Ag₂₂Ge₁₅S₂₉Te₃₄ glass
functional: ML-r²SCAN+rVV10
remark: a learned potential made the glass
Young's modulus (Y): 29.9 GPa